ML-DFT-r2SCAN gives orthorhombic Li6Sr3Nb2O11 [Pmma, No. 51] an electron band mass of 2.0 m0.
ML-rev-vdW-DF2 gives orthorhombic Cd6Cu2S3Br6Cl3 [Immm, No. 71] an estimated bandgap energy of 0.0 eV.
ML-DFT-HSE06 gives rhombohedral Zn3B2SeS5 [R3, No. 146] an ion-clamped dielectric constant of 5.2.
ML-r2SCAN with HSE06's shift gives amorphous Ta60Ti26Hf14 oxide (remark: a learned potential made the glass; this method failed a lab check) an estimated Tauc band gap of 4.4 eV.
ML-DFT-r2SCAN gives orthorhombic Ca3Pt2SiN6 [P21212, No. 18] (T = 300 K) an isotope-pure lattice thermal conductivity (LTC) of 4 W/m·K.
ML-DFT-r2SCAN predicts that the crystalline Cr/a-HfSiO4 interface (remark: a learned potential made the glass; this method failed a lab check) has a WF_eff of 4.3 eV.
ML-r2SCAN+rVV10 with HSE06 band edges gives the point defect F_Se in rhombohedral CdGaSbSe [R3m, No. 160] (in the growth environment that most promotes this defect) (remark: further charges may be stable) a formation energy for EF in the middle of the band gap of 1.2 eV.
ML-DFT-r2SCAN gives Zn2Rh [I4/mmm] (remark: without LO-TO splitting) a highest Γ-point phonon frequency of 235 cm⁻¹.
ML-RPBE gives the tetragonal Ta5Nb5Tl2Ge2Pb2 (1 1 2) surface [P-4m2, No. 115] a ΔE_ads(OH) at the RPBE level of -1.7 eV.
ML-DFT-r2SCAN predicts that the rhombohedral Mn5Co8Ga3 (02-21) surface [R-3m, No. 166] has a specific surface energy of 2.3 J m⁻².
ML-DFT-r2SCAN gives a neutral Pt vacancy in Mn3PtN [Pm-3m] (Pt-rich) a defect formation energy of 2.5 eV.
ML-DFT-r2SCAN gives the point defect V_N^0 in orthorhombic Sr6TiAsN2 [Pmn21, No. 31] (N-rich) a defect formation energy of 3.1 eV.